Estimates, from a fitted model

# ML-estimated out-of-plane lattice constant [Angstrom]; ML-estimated Debye temperature [K]; ML-estimated thermal conductivity [W m⁻¹ K⁻¹]; ML-estimated volume modulus [GPa]; ML-estimated formation enthalpy [eV/atom]
tetragonal CeFe2O5Sr (#123): 8.7, 426, 3.58, 130, -2.61
tetragonal Hg0.9Co0.1Pt (#123): 7.2, 184, 38.7, 150, -0.09
hexagonal B2TeRu3 (#191): 5.1, 386, 18.2, 210, -0.23
trigonal CoO9Sr3Ta2 (#164): 7.3, 425, 2.34, 160, -3.08
tetragonal Cr2.57AlCo0.43 (#119): 8.1, 568, 8.5, 160, -0.16
tetragonal Sc2Ni (#140): 6.0, 296, 4.10, 80, -0.38
La0.8Ca0.2NiO3 (R-3c): 14.2, 461, 4.51, 170, -2.44
tetragonal HSi3Sr5 (#140): 13.7, 268, 1.31, 38, -0.48
trigonal Tl2SnZr2Se6 (#147): 12.2, 179, 0.65, 33, -0.98
tetragonal ErB2N2 (#127): 5.5, 561, 28.1, 170, -1.25
rhombohedral V3ErO9 (#148): 7.3, 366, 2.70, 63, -2.71
tetragonal NiFeEuAs2 (#139): 10.4, 233, 6.9, 52, -0.72
tetragonal DyAgP2 (#129): 9.2, 315, 19.4, 100, -0.85
C2DyNi3 (P6/mmm): 5.5, 390, 15.6, 170, -0.29